Surrogate-model predictions

Pnnm NiSb2(101)/P-3m1 SnS2(0001); ML-predicted r²SCAN+rVV10 (remark: this method failed a lab check: work of separation); work of separation 0.29 J/m²
P6_3/mmc NbSe2(0001)/Fm-3m CaS(100); ML-predicted r²SCAN+rVV10 (remark: this method failed a lab check: work of separation); work of separation 0.4 J/m²
P6/mmm ScB2(10-11)/P4/mmm NbRu(101); ML-predicted r²SCAN+rVV10; work of separation 4.82 J/m²
Pm-3m SmRh(100)/Fm-3m YP(100); ML-predicted r²SCAN+rVV10; work of separation 2.41 J/m²
C2/m CuAl(10-1) on P63/mmc Ti3AlC2(0001); ML-predicted r²SCAN+rVV10; work of separation 3.72 J/m²
P-6m2 NbN(10-11)/Fm-3m LiI(100); ML-predicted r²SCAN+rVV10 (remark: this method failed a lab check: work of separation); work of separation 0.92 J/m²
P-4m2 AlInAs2(112) [zincblende (110)]/I4/m Ba2CaWO6(112); ML-predicted r²SCAN+rVV10; work of separation 1.26 J/m²
Pnma PtSi(100) on Pm-3m LiTl(100); ML-predicted r²SCAN+rVV10; work of separation 2.26 J/m²
N-terminated Ta2N(−12−11) (ε-Fe2N structure) covered by TiAl(101); ML-predicted r²SCAN+rVV10 (remark: this method has passed no lab check, and failed one on pairs that react); work of separation 3.89 J/m²
Pm-3m LaCd(110)/P6_222 NbSi2(10-10); ML-predicted r²SCAN+rVV10; work of separation 2.79 J/m²
P4/nmm TmOI(001) on P-3m1 Pr2O3(0001); ML-predicted r²SCAN+rVV10; work of separation 0.72 J/m²
P4/mmm BaNb4O6(001)/Pm-3m RbGeI3(100); ML-predicted r²SCAN+rVV10 (remark: this method failed a lab check: work of separation); work of separation 0.52 J/m²
Fm-3m Cs2SnCl6(111)/Pna2_1 CdP2(100); ML-predicted r²SCAN+rVV10; work of separation 0.26 J/m²
Fm-3m Al(111) on P6/mmm LaGa2(0001); ML-predicted r²SCAN+rVV10; work of separation 2.12 J/m²
F-43m CuBr(100)/Pm-3m KZnF3(100); ML-predicted r²SCAN+rVV10; work of separation 0.47 J/m²
Fd-3m LiZn(111) on P21/c Ba2Bi2O5(10-1); ML-predicted r²SCAN+rVV10 (remark: this method failed a lab check: work of separation); work of separation 1.14 J/m²
P4_12_12 SiO2(001)/Immm K2PtS2(001); ML-predicted r²SCAN+rVV10; work of separation 0.48 J/m²
Pm-3m TmAu(100) on I41/a SrWO4(001); ML-predicted r²SCAN+rVV10 (remark: this method failed a lab check: work of separation); work of separation 1.6 J/m²
I-43d Cu15Si4(100)/I4/mmm In(110); ML-predicted r²SCAN+rVV10; work of separation 1.91 J/m²
P4/nmm ThOTe(001)/R-3m RbLaSe2(10-14); ML-predicted r²SCAN+rVV10; work of separation 0.31 J/m²
Fm-3m Au(111)/Cmcm ScGe2(021); ML-predicted r²SCAN+rVV10; work of separation 2.08 J/m²
P-6m2 MoP(10-10)/Fm-3m Al(100); ML-predicted r²SCAN+rVV10; work of separation 2.12 J/m²
Fm-3m LaS(100) on P63/m Nb3Te4(10-10); ML-predicted r²SCAN+rVV10; work of separation 1.11 J/m²
Fd-3m PrMg2(100)/Fdd2 Ba3P4(110); ML-predicted r²SCAN+rVV10 (remark: this method failed a lab check: work of separation); work of separation 1.5 J/m²